orthorhombic Y₄GeC₂ in No. 63, (201) facet; ML-r²SCAN+rVV10; work function 3.19 eV
rhombohedral In₃Ac in No. 166, (10-14) facet; ML-r²SCAN+rVV10; work function 3.60 eV
CaPt2 in Imma, (001) surface; ML-DFT-r2SCAN; work function 3.16 eV
CuAl in Fd-3m, (111) surface; ML-DFT-r2SCAN; work function 4.36 eV
cubic W₄Ir₃MoTc₆Al₃ in No. 225, (211) facet; ML-DFT-r2SCAN; work function 4.49 eV
cubic Zn₆TaMg in No. 225, (331) facet; ML-DFT-r2SCAN; work function 4.10 eV
TiSb2 in Pnnm, (321) surface; ML-DFT-r2SCAN; work function 4.45 eV
trigonal Ir₂AlO₆ in No. 150, (10-10) facet; ML-DFT-r2SCAN; work function 6.18 eV
trigonal Sc₆Fr₂Se₆S₃ in No. 162, (0001) facet; ML-DFT-r2SCAN; work function 1.44 eV
tetragonal Bi₂Mo₂Ta₃ in No. 123, (110) facet; ML-DFT-r2SCAN; work function 4.26 eV
orthorhombic Cd₂PdY in No. 63, (112) facet; ML-DFT-r2SCAN; work function 3.83 eV
rhombohedral Mg₄GaN₃ in No. 166, (11-20) facet; ML-DFT-r2SCAN; work function 3.33 eV
orthorhombic Sn₂ScY₃C in No. 71, (001) facet; ML-DFT-r2SCAN; work function 3.09 eV
orthorhombic Ga₂Zn₄Al₇Ge₅ in No. 71, (001) facet; ML-DFT-r2SCAN; work function 4.47 eV
tetragonal Mo₂Lu₅N₅ in No. 139, (101) facet; ML-DFT-r2SCAN; work function 2.95 eV
cubic RuCoSc₂ in No. 225, (210) facet; ML-DFT-r2SCAN; work function 3.54 eV